# Surrogate-model predictions for materials that may not exist (not first-principles results)

We ran ML-r2SCAN+rVV10 on triclinic Al2TeS5 (P1) and found that its isotropic average of the lattice thermal conductivity tensor at 300 K without isotopic disorder (phonon Boltzmann equation, r2SCAN meta-GGA) is 2.48 W/m·K.

When tetragonal La2CdSe4 (I-42d) (at 300 K) is calculated with ML-r2SCAN, the kL (no isotope scattering) is 0.96 W/m·K.

When tetragonal HgCdZn2Se4 (I-42m) (at 300 K) is calculated with ML-r2SCAN+rVV10, the kL (no isotope scattering) is 1.90 W/m·K.

We ran ML-r2SCAN on monoclinic Rb2VBPb2O8 (P21/m) and found that its isotropic average of the lattice thermal conductivity tensor at 300 K without isotopic disorder (phonon Boltzmann equation, r2SCAN meta-GGA) is 0.90 W/m·K.

We ran ML-r2SCAN on orthorhombic Sr3ZrO5 (Pnma) (temperature: 300) and found that its isotropic average of the lattice thermal conductivity tensor at 300 K without isotopic disorder (phonon Boltzmann equation, r2SCAN meta-GGA) is 2.49 W/m·K.

We ran ML-r2SCAN on trigonal RaBa2O3 (P-3m1) and found that its isotropic average of the lattice thermal conductivity tensor at 300 K without isotopic disorder (phonon Boltzmann equation, r2SCAN meta-GGA) is 1.91 W/m·K.

When trigonal BaIr2P2 (P3221) (temperature: 300) is calculated with ML-r2SCAN, the isotropic average of the lattice thermal conductivity tensor at 300 K without isotopic disorder (phonon Boltzmann equation, r2SCAN meta-GGA) is 7.0 W/m·K.

We ran ML-r2SCAN+rVV10 on SrCa6Mn2Bi4P2 (P1) (at 300 K) and found that its kL (no isotope scattering) is 1.27 W/m·K.

When rhombohedral Sc2Te3 (scandium(III) telluride) (R3) is calculated with ML-r2SCAN+rVV10, the isotropic average of the lattice thermal conductivity tensor at 300 K without isotopic disorder (phonon Boltzmann equation, r2SCAN meta-GGA) is 3.06 W/m·K.

We ran ML-r2SCAN on tetragonal LiNdHfO4 (P4/nmm) (at 300 K) and found that its kL (no isotope scattering) is 5.0 W/m·K.

When monoclinic HfSiON2 (P21) (at 300 K) is calculated with ML-r2SCAN, the kL (no isotope scattering) is 15.3 W/m·K.

When Cs2Ag2PaTe4 (C2/m) (at 300 K) is calculated with ML-r2SCAN+rVV10, the kL (no isotope scattering) is 0.67 W/m·K.

When Zn2Zr3O8 (P4332) (at 300 K) is calculated with ML-r2SCAN, the kL (no isotope scattering) is 6.6 W/m·K.

When triclinic Mg2Co3O8 (P-1) (at 300 K) is calculated with ML-r2SCAN+U, the kL (no isotope scattering) is 19.2 W/m·K.

We ran ML-r2SCAN on orthorhombic Ga2SiN3 (Pnnm) (at 300 K) and found that its kL (no isotope scattering) is 55 W/m·K.

When triclinic Bi2OTe2 (P-1) is calculated with ML-r2SCAN+rVV10, the isotropic average of the lattice thermal conductivity tensor at 300 K without isotopic disorder (phonon Boltzmann equation, r2SCAN meta-GGA) is 1.25 W/m·K.